ML estimates for known or invented materials (not simulated directly).

| Crystal | Symmetry | Functional | Electron mass (along c) [m_e] |
|---|---|---|---|
| CrFe<sub>2</sub>O<sub>8</sub>Sb<sub>2</sub> | No. 4 | ML-r2SCAN+U | 0.68 |
| ordered K<sub>0.75</sub>Na<sub>0.25</sub>NbO<sub>2</sub>F<sub>2</sub> | No. 11 | ML-r2SCAN | 2.54 |
| F<sub>4</sub>PbRb<sub>2</sub> | No. 139 | ML-r2SCAN+rVV10 | 2.10 |
| Al<sub>3</sub>Ca<sub>9</sub>P<sub>4</sub>Sb<sub>9</sub>Sr<sub>6</sub> | No. 14 | ML-r2SCAN+rVV10 | 0.69 |
| AlO<sub>6</sub>TeY | No. 163 | ML-r2SCAN | 0.80 |
| Ba<sub>2</sub>MnTe<sub>3</sub> | No. 150 | ML-r2SCAN+rVV10 | 0.64 |
| AgAsCCsF<sub>12</sub> | No. 15 | ML-r2SCAN | 8.5 |
| Cl<sub>6</sub>RaTe | No. 166 | ML-r2SCAN+rVV10 | 0.79 |
| BeSi2C2 | R3m | ML-r2SCAN | 0.51 |
| ordered Hg<sub>0.5</sub>Zn<sub>0.5</sub>O | No. 15 | ML-r2SCAN | 0.35 |
| Mg<sub>7</sub>N<sub>18</sub>Nb<sub>8</sub> | No. 141 | ML-r2SCAN | 1.28 |
| BCsN<sub>2</sub>Na<sub>2</sub> | No. 1 | ML-r2SCAN | 0.50 |
| F<sub>6</sub>GaLiZn | No. 43 | ML-r2SCAN | 0.55 |
| BaF<sub>5</sub>Tl | No. 62 | ML-r2SCAN+rVV10 | 0.74 |
| Cl<sub>9</sub>Mo<sub>2</sub>Rb<sub>3</sub> | No. 176 | ML-r2SCAN+U+rVV10 | 6.1 |
| CdFrLuTe<sub>3</sub> | No. 63 | ML-r2SCAN+rVV10 | 0.88 |
| AcHf<sub>3</sub>N<sub>5</sub> | No. 140 | ML-r2SCAN | 0.80 |
| Al<sub>2</sub>Ca<sub>2</sub>CuO<sub>6</sub> | No. 14 | ML-r2SCAN | 8.1 |
| Ge2H6S6Sr | P-421m | ML-r2SCAN+rVV10 | 0.67 |
| Na4(SH)2Se | I4/mmm | ML-r2SCAN+rVV10 | 0.34 |
| Cd<sub>9</sub>Cs<sub>8</sub>Te<sub>15</sub> | No. 8 | ML-r2SCAN+rVV10 | 0.43 |
| C<sub>6</sub>H<sub>4</sub>N<sub>3</sub>Cl | No. 2 | ML-r2SCAN+rVV10 | 3.6 |
| BiNa<sub>4</sub>Pu<sub>3</sub>Te<sub>8</sub> | No. 2 | ML-r2SCAN | 20.3 |
| O<sub>2</sub>Rb<sub>2</sub>SiTl | No. 5 | ML-r2SCAN+rVV10 | 1.16 |